Estimated by a model fitted to DFT

film of tetragonal Ta$_5$Si$_3$ (211) on α-Al (100) / ML-estimated r²SCAN+rVV10 / work of separation (WoS) 3.1 J/m2